According to ML-r2SCAN meta-GGA, a Ga₃Os gate electrode on a-ZrO₂ (remark: a learned potential made the glass) has a work of separation with slabs frozen at the interface geometry of 1.06 J/m^2.
At the ML-r2SCAN meta-GGA level, a Cr₃Ta gate electrode on a-Al₂O₃ (remark: a learned potential made the glass) shows a work of separation with slabs frozen at the interface geometry of 2.71 J/m^2.
At the ML-r2SCAN meta-GGA level, a Lu₃Ti gate electrode on a-HfSiO₄ (remark: a learned potential made the glass) shows a work of separation with slabs frozen at the interface geometry of 3.49 J/m^2.
At the ML-r2SCAN meta-GGA level, a MoSi₃ gate electrode on a-HfO₂ (remark: a learned potential made the glass) shows a work of separation with slabs frozen at the interface geometry of 1.72 J/m^2.
According to ML-r2SCAN meta-GGA, a Mo₃Ru gate electrode on a-ZrO₂ (remark: a learned potential made the glass) has a work of separation with slabs frozen at the interface geometry of 2.91 J/m^2.
According to ML-r2SCAN meta-GGA, a Si₃Pt gate electrode on a-SiO₂ (remark: a learned potential made the glass) has a work of separation with slabs frozen at the interface geometry of 0.92 J/m^2.
According to ML-r2SCAN meta-GGA, a SnTa gate electrode on a-SiO₂ (remark: a learned potential made the glass) has a work of separation with slabs frozen at the interface geometry of 0.10 J/m^2.
At the ML-r2SCAN meta-GGA level, a crystalline RuZrC₂ gate electrode on a-ZrO₂, interfacial oxygen 2 nm⁻² (remark: a learned potential made the glass) shows a work of separation with slabs frozen at the interface geometry of 3.81 J/m^2.
At the ML-r2SCAN meta-GGA level, a crystalline TiAlC₂ gate electrode on a-Al₂O₃, interfacial oxygen 7 nm⁻² (remark: a learned potential made the glass) shows a work of separation with slabs frozen at the interface geometry of 2.34 J/m^2.
At the ML-r2SCAN meta-GGA level, a crystalline VWN₂ gate electrode on a-SiO₂ (remark: a learned potential made the glass) shows a work of separation with slabs frozen at the interface geometry of 0.94 J/m^2.
According to ML-r2SCAN meta-GGA, a largely disordered Zr₃Pt gate electrode on a-ZrO₂ (remark: a learned potential made the glass) has a work of separation with slabs frozen at the interface geometry of 4.37 J/m^2.
According to ML-r2SCAN meta-GGA, a Nb₃Cu gate electrode on a-HfSiO₄ (remark: a learned potential made the glass) has a work of separation with slabs frozen at the interface geometry of 1.59 J/m^2.
According to ML-r2SCAN meta-GGA, an Au₃Ti gate electrode on a-ZrO₂ (remark: a learned potential made the glass) has a work of separation with slabs frozen at the interface geometry of 2.09 J/m^2.
At the ML-r2SCAN meta-GGA level, a crystalline IrMo gate electrode on a-ZrO₂ (remark: a learned potential made the glass) shows a work of separation with slabs frozen at the interface geometry of 2.99 J/m^2.
According to ML-r2SCAN meta-GGA, a crystalline SbC gate electrode on a-ZrO₂ (remark: a learned potential made the glass) has a work of separation with slabs frozen at the interface geometry of 0.90 J/m^2.
At the ML-r2SCAN meta-GGA level, TcCr on amorphous SiO2 (remark: a learned potential made the glass) shows a work of separation with slabs frozen at the interface geometry of 1.58 J/m^2.
According to ML-r2SCAN meta-GGA, a PbCo gate electrode on a-HfO₂ (remark: a learned potential made the glass) has a work of separation with slabs frozen at the interface geometry of 0.19 J/m^2.
According to ML-r2SCAN meta-GGA, a NbW gate electrode on a-HfO₂ (remark: a learned potential made the glass) has a work of separation with slabs frozen at the interface geometry of 3.05 J/m^2.
At the ML-r2SCAN meta-GGA level, Co3Si on amorphous SiO2 (remark: a learned potential made the glass) shows a work of separation with slabs frozen at the interface geometry of 0.65 J/m^2.
At the ML-r2SCAN meta-GGA level, a La₃Sc gate electrode on a-SiO₂ (remark: a learned potential made the glass) shows a work of separation with slabs frozen at the interface geometry of 3.11 J/m^2.
At the ML-r2SCAN meta-GGA level, Mg3W on amorphous HfO2 with 4.5 O/nm² between them (remark: a learned potential made the glass) shows a work of separation with slabs frozen at the interface geometry of 3.10 J/m^2.
At the ML-r2SCAN meta-GGA level, a HgBa gate electrode on a-HfSiO₄ (remark: a learned potential made the glass) shows a work of separation with slabs frozen at the interface geometry of 1.88 J/m^2.
According to ML-r2SCAN meta-GGA, a crystalline W₃Al gate electrode on a-ZrO₂, interfacial oxygen 7 nm⁻² (remark: a learned potential made the glass) has a work of separation with slabs frozen at the interface geometry of 3.01 J/m^2.
At the ML-r2SCAN meta-GGA level, an InHf gate electrode on a-ZrO₂ (remark: a learned potential made the glass) shows a work of separation with slabs frozen at the interface geometry of 2.16 J/m^2.